Estimated by a model fitted to DFT

* diamond (C), Na_i–S_C center: ML-predicted HSE06 (remark: shallow levels aren't counted) (-/0) CTL above the VBM 4.83 eV
* beta-Si3N4 (P63/m), B on Si's site next to C on Si's site: ML-predicted HSE06 (remark: shallow levels aren't counted) (3-/2-) CTL above the VBM 4.65 eV
* quartz (SiO2) (P3_221), Cu_i–Ag_Si center: ML-estimated HSE06 (remark: shallow levels aren't counted) (2-/-) CTL above the VBM 4.3 eV
* GaN, P_N–Mn_Ga center: ML-predicted HSE06 (remark: shallow levels aren't counted) (0/+) CTL above the VBM 1.03 eV
* alpha-Al2O3, Mg_Al–Mg_Al center: surrogate HSE06 (remark: shallow levels aren't counted) (2-/-) CTL above the VBM 1.44 eV
* cubic Y2O3, N_O–Ag_Y center: ML-HSE06 (remark: shallow levels aren't counted) (3-/2-) CTL above the VBM 3.46 eV
* AlN, Nb_Al–Mn_Al center: estimated HSE06 (remark: shallow levels aren't counted) (2+/3+) CTL above the VBM 0.23 eV
* 2H-MoS2 (P6_3/mmc), Be_i–As_Mo center: estimated HSE06 (remark: shallow levels aren't counted) (0/+) CTL above the VBM 1.36 eV